ML-r2SCAN predicts that Al3OF7 (C2) has a valence-band hole effective mass of 8.4 m₀. ML-PBEsol predicts that Mg7Zr8N16 (R-3m) has a modulus of elasticity in shear of 113 GPa. ML-r2SCAN gives Pd6Au5Bi (Immm) a modulus of elasticity in shear of 33.4 GPa. ML-r2SCAN gives a Pt3Te4/AlN(10-10) stack an interfacial energy of 2.15 J/m2. ML-r2SCAN on a learned potential's paths predicts that N migration by the vacancy mechanism in CN (F-43m) (charge: -3, path: the easiest) has an activation energy for migration of 2.95 eV. ML-r2SCAN gives yttrium orthoarsenate (P4/mmm) a predicted energy gap of 2.99 eV. ML-r2SCAN predicts that a (100)-oriented surface of Ni8Al2Sc (Pm-3) has a surface formation energy of 2.23 J/m2. ML-r2SCAN predicts that a PtSn4/AlN(10-10) stack has an interfacial energy of 1.96 J/m2.